# Output of a DFT surrogate for possibly hypothetical materials (not simulated directly)

ML-r2SCAN run on La2Ir3Ga [R-3m, #166] finished: optical reflectivity R at 550 nm = 53.7 %
ML-r2SCAN run on Sr4Ta3Bi2O11 [Pn-3, #201] finished: optical reflectivity R at 550 nm = 15.8 %
ML-r2SCAN run on Ba3Sn8Bi [P3m1, #156] finished: optical reflectivity R at 550 nm = 64.8 %
ML-r2SCAN run on Mn4Nb2AlCrFe10 [Pmmm, #47] finished: optical reflectivity R at 550 nm = 57.0 %
ML-r2SCAN run on HfCoGa2 [P21/c, #14] finished: optical reflectivity R at 550 nm = 50.1 %
ML-r2SCAN run on CoNi4Pt3 [C2/m] finished: optical reflectivity R at 550 nm = 68.7 %
ML-r2SCAN run on HfV8Cr2Sn [P1, #1] finished: optical reflectivity R at 550 nm = 56.6 %
ML-r2SCAN run on MgFeCo2 [Fm-3m] finished: optical reflectivity R at 550 nm = 61.8 %
ML-r2SCAN run on Ca2YPt4Si3 [P4mm, #99] finished: optical reflectivity R at 550 nm = 53.1 %
ML-r2SCAN run on Ta4Rh9Cu3 [Pmm2] finished: optical reflectivity R at 550 nm = 54.9 %
ML-r2SCAN run on Ba3AgMn2 [Cmmm, #65] finished: optical reflectivity R at 550 nm = 44.8 %
ML-r2SCAN run on Ca2MgIn [P4/mmm, #123] finished: optical reflectivity R at 550 nm = 59.5 %
ML-r2SCAN run on LaGa3Ge3 [R-3, #148] finished: optical reflectivity R at 550 nm = 51.3 %
ML-r2SCAN run on TaPd2Au6 [C2/m, #12] finished: optical reflectivity R at 550 nm = 57.9 %
ML-r2SCAN run on Mg8RhGe2 [P2/m, #10] finished: optical reflectivity R at 550 nm = 59.9 %
ML-r2SCAN run on SrSn [P63/mmc] finished: optical reflectivity R at 550 nm = 48.8 %
ML-r2SCAN run on Sr5Al4ZnAg2Rh [C2/m, #12] finished: optical reflectivity R at 550 nm = 53.9 %
ML-r2SCAN run on HfPtAu [I4mm] finished: optical reflectivity R at 550 nm = 40.5 %
ML-r2SCAN run on Mg2CuAg [P4/mmm, #123] finished: optical reflectivity R at 550 nm = 79.8 %
ML-r2SCAN run on EuAu3Ga7 [R-3c, #167] finished: optical reflectivity R at 550 nm = 65.1 %
ML-r2SCAN run on Y2PtS [Cmcm, #63] finished: optical reflectivity R at 550 nm = 34.4 %
ML-r2SCAN run on Y3Mg3IrCuGa [P-6] finished: optical reflectivity R at 550 nm = 61.0 %
ML-r2SCAN run on La3Zn3Ni2Ir4 [Pnma] finished: optical reflectivity R at 550 nm = 57.8 %
ML-r2SCAN run on Zr10Sc2Sn2N9 [P63mc] finished: optical reflectivity R at 550 nm = 55.7 %